A fitted model's guesses for materials that may not exist (not calculations)

crystal  method  remark  interfacial work of separation [J m-2]
Pnma Ca2Ge(001) covered by P-3m1 Ho2O2Se(01-11)  ML-r2SCAN+rVV10  this method failed a lab check  0.79
Pnnm Pd2B(110) on Fd-3m LaPt2(111)  ML-r2SCAN+rVV10  this method failed a lab check  3.17
Cmc21 Ge2ON2(100) covered by Fm-3m Al(111), coincidence cell 2  ML-r2SCAN+rVV10  this method failed a lab check  3.17
P63/mmc InSe(0001) on Pnma BeAl2O4(010)  ML-r2SCAN+rVV10  this method failed a lab check  0.34
R-3c NdAlO3(11-20) covered by Fm-3m Ir2P(111)  ML-r2SCAN+rVV10  this method failed a lab check  1.28
I4/mmm PbF4(001) covered by Fm-3m Rh(110)  ML-r2SCAN+rVV10  this method failed a lab check  2.26
P6/mmm HfB2(0001) covered by I-43d Cu15Si4(110), coincidence cell 3  ML-r2SCAN+rVV10  this method failed a lab check  4.14
I-42d ZnCN2(110) covered by R-3m PtCoO2(0001)  ML-r2SCAN+rVV10  this method failed a lab check  2.28
Pnma GeS(100) covered by P41212 Ti5Si4(001)  ML-r2SCAN+rVV10  this method failed a lab check  1.96
I-42d AgInSe2(101) covered by P-3m1 SiTe2(0001)  ML-r2SCAN+rVV10  this method failed a lab check  0.23
R-3m MgCN2(11-20) covered by R-3m NaHF2(11-20)  ML-r2SCAN+rVV10  this method failed a lab check  0.70
Pm-3m ScRh3(100) covered by Fm-3m RbF(100)  ML-r2SCAN+rVV10  this method failed a lab check  0.84
R-3m PdCoO2(01-15) covered by Pnma Sb2Se3(100)  ML-r2SCAN+rVV10  this method failed a lab check  1.31
P63/mmc Sr(10-10) on Pnma Ca2Ge(001)  ML-r2SCAN+rVV10  this method failed a lab check  0.93
I4/mmm HfH2(112) on P4/ncc Sr3SiO5(110)  ML-r2SCAN+rVV10  this method failed a lab check  1.38
Pm-3m YPt3(100) covered by Pnnm NiSb2(101)  ML-r2SCAN+rVV10  this method failed a lab check  2.81
Pm-3m BaSnO3(100) covered by Pm-3m ZrRh3(111)  ML-r2SCAN+rVV10  this method failed a lab check  2.75
R-3c Ga2O3(01-12) covered by P63/mmc Co(10-10), coincidence cell 2  ML-r2SCAN+rVV10  this method failed a lab check  1.91
F-43m SiC(110) covered by Pmmn RuB2(100)  ML-r2SCAN+rVV10  this method failed a lab check  3.56
Fm-3m CoSi2(111) covered by F-43m YPtSb(110)  ML-r2SCAN+rVV10  this method failed a lab check  2.19
Pmn21 TaIrTe4(001) covered by Pnma ZrPtGe(001)  ML-r2SCAN+rVV10  this method failed a lab check  1.03
Cmc21 Bi2SiO5(110) covered by P63/mmc V2AlC(0001), coincidence cell 2  ML-r2SCAN+rVV10  this method failed a lab check  3.09
Fm-3m CdO(100) covered by P-31m SrSb2O6(10-12)  ML-r2SCAN+rVV10  this method failed a lab check  1.05
Pbcn AlTaO4(010) covered by P21/c La2SiO5(100)  ML-r2SCAN+rVV10  this method failed a lab check  1.46